Machine-learning estimates, not calculations

Compound & Symmetry & System & Theory & Remark & Result \\
\hline
β-Ga2O3 & - & W_i carrying total charge +4 & ML-predicted r2SCAN & - & migration barrier 1.38 eV \\
β-Si3N4 & - & C_Si-Sn_Si pair & estimated HSE06 & - & pair binding energy (C_Si(0) + Sn_Si(0) → C_Si–Sn_Si(0)) 0.45 eV \\
α-SnO & P4/nmm & interstitial K atom and the Mn_i defect side by side & surrogate HSE06 & shallow levels aren't counted & position of the +3/+2 level above the VBM 0.13 eV \\
diamond cubic Si & Fd-3m & interstitial Co next to interstitial Fe & surrogate HSE06 & - & binding energy associated with Co_i(+1) + Fe_i(+1) → Co_i–Fe_i(+2) -0.18 eV \\
Al2O3 & - & -1 state of diffusing I interstitials, corundum & ML-HSE06 & - & migration barrier 1.56 eV \\
monoclinic HfO2 & - & complex of Cu substituting for Hf and a Sr_Hf substitution & ML-HSE06 & - & binding energy (positive if they attract) (Fermi level at mid-gap) -0.18 eV \\
wurtzite AlN & P63mc & Mn on Al's site next to interstitial Mn & ML-HSE06 & - & binding energy (attraction positive) for Mn_Al(-1) + Mn_i(-1) → Mn_Al–Mn_i(-2) 0.87 eV \\
rutile TiO2 & - & Cu on Ti's site next to interstitial H & ML-predicted HSE06 & - & binding energy associated with Cu_Ti(+1) + H_i(+1) → Cu_Ti–H_i(+2) 0.21 eV \\
rhombohedral LaAlO3 & - & Cr(i) in the 0 charge state & ML-r2SCAN & - & energy barrier for diffusion (excluding formation) 1.52 eV \\
bulk hexagonal BN & - & substitutional Sn on the B site immediately neighbouring Na at a site normally held by B & ML-HSE06 & - & binding energy (positive if they attract) (Fermi level at the conduction band's bottom) -1.09 eV \\
HfZrO4 & Pc & substitutional S on the O site with a single La atom replacing Hf as its nearest neighbour, an ordered alloy & ML-estimated HSE06 & shallow levels aren't counted & depth of the +1/-1 level below the CBM 3.25 eV \\
rutile GeO2 & - & single Zn atom replacing Ge as a nearest neighbour of an extra Ge atom between lattice sites & estimated HSE06 & - & binding energy when E_F lies at the valence band's top 2.35 eV \\
cuprite Cu2O & - & interstitial C in charge state -2 & ML-estimated r2SCAN & - & activation energy for migration 1.21 eV \\
hexagonal La2O3 & P-3m1 & Be on La's site next to F on O's site & surrogate HSE06 & - & complex binding energy with E_F at the conduction band's bottom 0.38 eV \\
α-quartz SiO2 & - & C_O-V_Si pair & ML-estimated HSE06 & shallow levels aren't counted & (+2/+1) level measured from the valence band maximum 3.52 eV \\
diamond & - & interstitially diffusing Ru carrying total charge +1 & ML-predicted r2SCAN & - & hopping barrier for long-range diffusion 1.93 eV \\
wurtzite GaN & - & Mg on Ga's site next to Nb on Ga's site & ML-HSE06 & - & neutral-state association energy 3.19 eV \\
4H-SiC & P63mc & Mn on C's site next to interstitial K & ML-estimated HSE06 & shallow levels aren't counted & (+3/+2) level measured from the valence band maximum 0.07 eV \\
rock-salt MgO & - & nearest-neighbor pair of substitutional S on the O sublattice and Ag on the Mg site & ML-estimated HSE06 & - & charge-conserving binding energy for Ag_Mg(+1) + S_O(+2) → Ag_Mg–S_O(+3) 0.92 eV \\
InGaZnO4 & P2/m & Mg replacing a Ga atom paired with Te at an O site, an ordered alloy & estimated HSE06 & - & defect-pair binding energy for Mg_Ga(-1) + Te_O(0) → Mg_Ga–Te_O(-1) 0.09 eV \\
monoclinic ZrO2 & P21/c & Al on Zr's site next to interstitial Na & ML-predicted HSE06 & - & binding energy (attraction positive) for Al_Zr(0) + Na_i(+1) → Al_Zr–Na_i(+1) 0.77 eV \\
bulk 2H-WS2 & - & Ge in interstitial configuration with charge +4 & ML-r2SCAN & - & migration barrier 1.42 eV \\
SiGe, ordered as zinc blende (the real alloy is random) & - & nearest-neighbour configuration of Cu at a site normally held by Si and F at an interstitial site & surrogate HSE06 & shallow levels aren't counted & position of the 0/-1 level above the VBM 0.51 eV \\
bixbyite In2O3 & - & first-neighbour pair formed by P substituting for O and Mn substituting for In & estimated HSE06 & - & complex binding energy for total charge -1 0.55 eV \\